Approximate values from a learned model for known or invented materials (not simulated directly):

crystal	symmetry	system	theory	remark	result
ordered Ba$_{0.25}$Ca$_{0.75}$Mg	P4/mmm, no. 123	-	ML-r²SCAN	-	E$_{form}$ -0.05 eV per atom
CuPd (110) coating on TiSi-terminated Mn5Si3-structured Ti$_{5}$Si$_{3}$ (0001)	-	-	ML-r²SCAN+rVV10	this method failed a lab check	interface separation energy 3.87 J/m^2
P6$_{3}$/mmc NbSe$_{2}$ (0001)/R3c Ag$_{3}$AsSe$_{3}$ (11$\bar{2}$0)	-	-	ML-r²SCAN+rVV10 with HSE06 band edges	this method failed a lab check	Schottky barrier to the conduction band 1.39 eV
ErSi/Ga$_{2}$AsP (110) metal-semiconductor junction	-	-	ML-r²SCAN	-	areal energy density of the interface -0.41 J/m^2
I41/amd MoB(001) on R-3c InF3(0001)	-	-	ML-r²SCAN+rVV10	this method failed a lab check	work of separation per unit area 0.93 J/m^2
MgSnAsN	I212121	-	ML-r²SCAN+rVV10	without LO-TO splitting	highest phonon wavenumber at q = 0 (without LO–TO splitting) 558 cm-1
Sr$_{4}$Ba$_{3}$O$_{7}$	Immm, no. 71	Y-on-Sr substitution, in the growth limit that most favours this defect	ML-r²SCAN with HSE06 band edges	further charges may be stable	formation energy for E$_{F}$ in the middle of the band gap -1.27 eV
Li2PtSe2	F-43m	-	ML-r²SCAN	-	m$_{e}$* 0.43 m₀